# A fitted model's guesses for materials that may not exist (not simulated directly)

Task: estimate the ML-r²SCAN+rVV10 result for amorphous Cr91Zn7Hf2 oxide (remark: a learned potential made the glass).
Answer: elastic modulus (E) 43.4 GPa